{"formula": "CsInAs4", "sg": "C2", "case": "As vacancy", "xc": "ML-DD-RSH-CAM", "remark": "further charges may be stable", "(+/0) charge transition level above the VBM [eV]": 0.84}
{"formula": "triclinic Hf2Al4Sn3O15", "sg": "P-1", "case": "substitutional vanadium impurity at the Hf site", "xc": "ML-r2SCAN with HSE06 band edges", "remark": "further charges may be stable", "(+/0) charge transition level above the VBM [eV]": 1.00}